Estimated by a model fitted to DFT

ML-HSE06 predicts that Mn on Ga's site next to Y on Ga's site in hexagonal GaN (remark: shallow levels aren't counted) has a 0/-1 charge-state transition energy above the VBM of 1.76 eV. ML-predicted HSE06 gives a complex of a V_Si vacancy and a Na atom at an interstitial site in diamond cubic Si (remark: shallow levels aren't counted) a E(-1/-2) − E_VBM of 1 eV.